Machine-learning estimates, not calculations

When a nearest-neighbor pair of a Cl atom at an interstitial site and a Zn atom occupying a Ga site in wurtzite GaN (space group P63mc) is calculated with estimated HSE06 (remark: shallow levels aren't counted), the -1/-2 thermodynamic level below the CBM is 0.03 eV.